Within ML-DFT (PBEsol), the (102) surface of ZrGeAs (space group P4/nmm) is found to have a work function of 4.43 eV. Within ML-r²SCAN with HSE06 band edges, a Cu-for-As substitution (Cu$_\text{As}$) in SrGe$_2$As$_2$ (space group P4$_2$mc, #105) (in the growth that favours it most) (remark: further charges may be stable) is found to have a formation energy with Fermi level in mid gap of 1.46 eV. Ba$_2$LaInO$_5$ (space group Cmc2$_1$, #36) was studied in ML-DFT (r2SCAN), where its electronic permittivity equals 4.10. La$_5$Au$_2$Al$_3$Sb$_2$(102) (space group I4/mmm, #139) was studied in ML-RPBE, where its adsorption energy of H by RPBE equals -0.65 eV. Zn2TeAu2S3 (space group I-42d, tetragonal) was studied in ML-hybrid DFT (HSE06), where its predicted band gap equals 0.00 eV. Within ML-DD-RSH-CAM with spin-orbit coupling, Ba$_3$Bi$_2$RuO$_9$ (space group P-1, #2) is found to have a predicted band gap of 1.25 eV. grossite calcium dialuminate(111) was studied in ML-DFT (r2SCAN), where its ionization energy equals 6.21 eV. A dilute As solute in Rh (space group Fm-3m) was studied in ML-DFT (r2SCAN), where its heat of solution from its element equals -0.21 eV. Within ML-r²SCAN+rVV10, Cs2Pr2TeSeCl4 (space group Pnma) (temperature: 300) is found to have a mean lattice thermal conductivity with one isotope of each element at 300 K by the Boltzmann equation in r2SCAN of 0.62 W/(m K). ScTaC (space group P-3m1, #164) was studied in ML-r²SCAN+rVV10, where its predicted band gap equals 0.00 eV. the Nb$_2$CS$_2$/PdSe$_2$ monolayer contact was studied in ML-r²SCAN+rVV10 with HSE06 band edges (remark: this method failed a lab check), where its electron barrier equals 1.73 eV. Within ML-DFT (r2SCAN), Fr$_8$Ba$_7$Nb$_8$PoTe$_{32}$ (space group P1, #1) is found to have a predicted band gap of 0.95 eV.